Estimates, from a fitted model

# ML-estimated bulk modulus B [GPa]; ML-estimated volume per atom [Å³ per atom]
tetragonal NiBi2O4 [P4_2/mbc] 64, 14.9
NdCu3H6Br3O6 40.7, 13.1
Ca(FeP3)4 148, 13.9
Ba4Te3O 34.8, 37
Ba2Sm2Zr3O11 141, 14.7
hexagonal ZnV3Te3 [P6_3/m] 46.1, 22
Cr3Pb2C 96, 15.8
C0.3N0.7 12.0, 12.5